Approximate values from a learned model for real and hypothetical materials

| compound | symmetry | theory | result |
|---|---|---|---|
| Mg6AsPN2 | R32 | ML-DFT-HSE06 | high-frequency dielectric constant 7.5 |
| tetragonal BaSnZrTiO6 | P4mm, No. 99 | ML-DFT-r2SCAN | r2SCAN electronic dielectric constant 5.5 |
| orthorhombic Tm2TeS2 | Immm, No. 71 | ML-r2SCAN and r2SCAN+rVV10 | high-frequency dielectric constant 6.2 |
| Gd3CuSnS7 | P63 | ML-r2SCAN and HSE06 | high-frequency dielectric constant 6.6 |
| monoclinic GePN3 | P21, No. 4 | ML-DFT-r2SCAN | r2SCAN electronic dielectric constant 4.3 |
| monoclinic Li6Bi2WO10 | Pm, No. 6 | ML-DFT-r2SCAN | high-frequency dielectric constant 4.5 |
| monoclinic Ca16Zn8Bi8As7P | Pc, No. 7 | ML-DFT-r2SCAN | r2SCAN electronic dielectric constant 12 |
| rhombohedral CaPbO3 | R3c, No. 161 | ML-DFT-HSE06 | high-frequency dielectric constant 4.8 |